None of the values below was calculated or measured; each is a machine-learned estimate of what the named method would yield. Some random noise has been added.

For the segregation energy (final minus initial energy as the dopant leaves the semiconductor interior for the best interface site) for the NiGe/Si(110) interface with an interstitial W atom (remark: an idealized interface), the ML-predicted r2SCAN value is about -2.27 eV.
In the ML-predicted r2SCAN description of Sn on a host lattice site at the boundary between Si(110) and a film of Yb (fcc) (remark: an idealized interface), the interfacial segregation energy (energy at the preferred interface site, taking the semiconductor interior as zero) is about -0.9 eV.
For a single H interstitial placed at the amorphous Lu2O3-on-Ge(001) interface (remark: an idealized interface; a learned potential made the glass), ML-predicted r2SCAN gives the segregation energy per dopant atom as about -0.54 eV.
[ML-predicted r2SCAN] The energy of segregation (dopant at the optimal interface site minus dopant in the semiconductor) for Bi substituting for Si at the junction of Y2In and Si(111) (remark: an idealized interface) is -1.71 eV.
If you need the segregation energy (best interface site versus semiconductor bulk, negative values favour pile-up) for a substitutional Te atom at the plane of contact between Sc3Si5 and Si(001) (remark: an idealized interface), ML-predicted r2SCAN gives -2.82 eV.
ML-predicted r2SCAN bulk-to-interface transfer energy (dopant energy at the best interface site minus that in the semiconductor) for the Cr3Ge/SiGe(001) heterointerface hosting S at a site normally held by Si (remark: an idealized interface): -2.30 eV.
System: an extra Na atom between lattice sites at the La (fcc)/Si(111) interface (remark: an idealized interface); functional: ML-predicted r2SCAN; interface segregation energy (lowest-energy interface site minus semiconductor bulk site): about -0.45 eV.
The predicted interface segregation energy (referenced to the dopant inside the semiconductor, negative if the best interface site attracts it) for one N atom in place of a host Si atom at the interface that SiGe(110) forms with ZrGe (remark: an idealized interface), using ML-predicted r2SCAN, is about -2.91 eV.
Result for Sb occupying one Ge site at the boundary between Ge(110) and a film of Cu (remark: an idealized interface), ML-predicted r2SCAN level, interface segregation energy: -1.0 eV.
ML-predicted r2SCAN predicts the interfacial dopant segregation energy for Al on a host lattice site at the interface of NiSi on SiGe(110) (remark: an idealized interface) to be about -1.03 eV.
In the case of Bi at a site normally held by Ge at the interface that Ge(001) forms with amorphous Ho0.7Si0.3O1.41N0.16 (remark: an idealized interface; a learned potential made the glass), the dopant segregation energy (positive if the dopant prefers the semiconductor interior to every interface site) from ML-predicted r2SCAN is -0.41 eV.
Our ML-predicted r2SCAN estimate of the segregation energy (dopant energy at the best interface site minus that inside the semiconductor) for interstitial Sc at the interface that SiGe(110) forms with Ir2Si (Co2Si type) (remark: an idealized interface) is -2.0 eV.
Method: ML-predicted r2SCAN; property: interface segregation energy (referenced to the dopant inside the semiconductor, negative if the best interface site attracts it); structure: the Hf interstitial at the interface of Si(001) with an overlayer of Ca (remark: an idealized interface); value: -1.7 eV.
In ML-predicted r2SCAN, the segregation energy per atom (most stable interface position minus a position inside the semiconductor) associated with Te on a host lattice site at the interface that Ge(001) forms with Pd5B2 (remark: an idealized interface) is -2.2 eV.
The ML-predicted r2SCAN data give the solute segregation energy (energy with the dopant at its preferred interface site less that with it in the semiconductor) for C occupying one Si site placed at the Al (fcc)-on-Si(111) interface (remark: an idealized interface) as -0.28 eV.
Note on the Zn interstitial at the interface between Yb and Si(110) (remark: an idealized interface): best-site segregation energy (interface minus semiconductor interior) with ML-predicted r2SCAN is -2.43 eV.
